Estimated by a model fitted to DFT

{"compound": "beta-trisilicon tetranitride", "space_group": "No. 176", "system": "Cr_i-Re_Si associate", "method": "ML-HSE06", "binding energy (positive if they attract) (between neutral defects) [eV]": 1.73}
{"compound": "monoclinic zirconium(IV) oxide", "space_group": "No. 14", "system": "O_i-F_i associate", "method": "surrogate HSE06", "remark": "shallow levels aren't counted", "transition level above valence band (+1/-1) [eV]": 1.48}
{"compound": "α-quartz silicon(IV) oxide", "space_group": "No. 154", "system": "F_i-V_O associate", "method": "ML-estimated HSE06", "binding energy (positive if they attract) (v_O(0) + F_i(-1) → v_O–F_i(-1)) [eV]": 0.49}
{"compound": "alpha-aluminum(III) oxide", "system": "Ni_i-Be_Al associate", "method": "ML-estimated HSE06", "remark": "shallow levels aren't counted", "transition level above valence band (0/-1) [eV]": 4.97}
{"compound": "beta-Ga2O3", "space_group": "C2/m", "system": "K on Ga's site next to interstitial Li", "method": "ML-HSE06", "binding energy (positive if they attract) (K_Ga(+1) + Li_i(+1) → K_Ga–Li_i(+2)) [eV]": 0.28}
{"compound": "2H-tungsten(IV) sulfide", "space_group": "No. 194", "system": "Ta_W-La_W associate", "method": "ML-estimated HSE06", "binding energy (positive if they attract) (La_W(0) + Ta_W(-1) → La_W–Ta_W(-1)) [eV]": 0.19}
{"compound": "zincblende gallium monoarsenide", "space_group": "No. 216", "system": "K_i-P_Ga associate", "method": "estimated HSE06", "remark": "shallow levels aren't counted", "transition level above valence band (+3/+1) [eV]": 0.35}
{"compound": "monoclinic hafnium(IV) oxide", "space_group": "No. 14", "system": "Be_i-W_Hf associate", "method": "ML-estimated HSE06", "binding energy (positive if they attract) (between neutral defects) [eV]": 0.47}
{"compound": "ordered Hf0.5Zr0.5O2", "space_group": "No. 7", "system": "Cu_i-Sr_Hf associate, ordered alloy", "method": "estimated HSE06", "binding energy (positive if they attract) (Sr_Hf(-2) + Cu_i(+1) → Sr_Hf–Cu_i(-1)) [eV]": 0.55}
{"compound": "MgO", "space_group": "Fm-3m", "system": "F on O's site next to interstitial Be", "method": "ML-HSE06", "binding energy (positive if they attract) (between neutral defects) [eV]": 0.68}
{"compound": "4H-carborundum", "space_group": "No. 186", "system": "O_i-Ag_Si associate", "method": "surrogate HSE06", "remark": "shallow levels aren't counted", "transition level above valence band (+1/0) [eV]": 0.44}
{"compound": "diamond cubic elemental silicon", "system": "Cr_i-Pd_Si associate", "method": "ML-predicted HSE06", "remark": "shallow levels aren't counted", "transition level above valence band (+1/0) [eV]": 0.36}
{"compound": "zinc-blende ZnSe", "space_group": "F-43m", "system": "Cl on Se's site next to interstitial K", "method": "surrogate HSE06", "remark": "shallow levels aren't counted", "transition level above valence band (+2/0) [eV]": 2.3}
{"compound": "w-aluminium nitride", "system": "N_i-La_Al associate", "method": "estimated HSE06", "binding energy (positive if they attract) (La_Al(0) + N_i(+2) → La_Al–N_i(+2)) [eV]": 0.41}
{"compound": "indium gallium zinc oxide", "space_group": "No. 10", "system": "Li_In-Hf_In associate, ordered alloy", "method": "estimated HSE06", "remark": "shallow levels aren't counted", "transition level below conduction band (+1/0) [eV]": 2.61}
{"compound": "α-quartz germanium(IV) oxide", "space_group": "No. 152", "system": "H_i-Fe_i associate", "method": "ML-predicted HSE06", "binding energy (positive if they attract) (between neutral defects) [eV]": 1.12}
{"compound": "sinoite (disilicon dinitride oxide)", "system": "Si_N-O_N associate", "method": "surrogate HSE06", "binding energy (positive if they attract) (O_N(+1) + Si_N(0) → O_N–Si_N(+1)) [eV]": 0.23}
{"compound": "diamond-cubic germanium", "system": "H_i-Cu_i associate", "method": "estimated HSE06", "binding energy (positive if they attract) (Cu_i(+1) + H_i(-1) → Cu_i–H_i(0)) [eV]": 1}
{"compound": "wurtzite gallium mononitride", "system": "Li_i-Sn_Ga associate", "method": "ML-HSE06", "binding energy (positive if they attract) (Sn_Ga(+1) + Li_i(+1) + 2 e⁻ → Sn_Ga–Li_i(0)) [eV]": -0.13}
{"compound": "rutile TiO2", "space_group": "P42/mnm", "system": "Ga on Ti's site next to Zn on Ti's site", "method": "ML-predicted HSE06", "binding energy (positive if they attract) (Ga_Ti(+1) + Zn_Ti(0) → Ga_Ti–Zn_Ti(+1)) [eV]": 0.55}
{"compound": "bixbyite scandium sesquioxide", "space_group": "No. 206", "system": "vacancy-mediated Y diffusion on the Sc sublattice, triply negative", "method": "ML-r²SCAN", "migration barrier [eV]": 2.82}
{"compound": "wurtzite ZnO", "space_group": "P63mc", "system": "Y on Zn's site next to interstitial Mn", "method": "surrogate HSE06", "remark": "shallow levels aren't counted", "transition level above valence band (+3/+2) [eV]": 1.03}
{"compound": "molybdenite (moly disulfide)", "space_group": "No. 194", "system": "Si_S-O_S associate", "method": "ML-predicted HSE06", "binding energy (positive if they attract) (O_S(0) + Si_S(0) → O_S–Si_S(0)) [eV]": 0.19}
{"compound": "cubic yttrium sesquioxide", "space_group": "No. 206", "system": "O_i-Ni_Y associate", "method": "estimated HSE06", "remark": "shallow levels aren't counted", "transition level above valence band (-3/-4) [eV]": 5.17}
{"compound": "zincblende Si0.5Ge0.5", "space_group": "No. 216", "system": "F_i-Au_Si associate, ordered alloy", "method": "ML-HSE06", "binding energy (positive if they attract) (Au_Si(-1) + F_i(-1) → Au_Si–F_i(-2)) [eV]": 0.14}
{"compound": "c-diindium trioxide", "system": "O_i-F_i associate", "method": "ML-predicted HSE06", "binding energy (positive if they attract) (Fermi level at the conduction band's bottom) [eV]": -0.03}